Surrogate-model predictions for materials that may not exist (not first-principles results)

* Mg$_4$Ti$_5$Ni$_3$ intermetallic (R$\bar{3}$m, No. 166): ML-r²SCAN ΔH$_f$ -0.14 eV per atom
* Y$_3$Ni$_2$Ga intermetallic (P4/mmm, No. 123): ML-r²SCAN ΔH$_f$ -0.43 eV per atom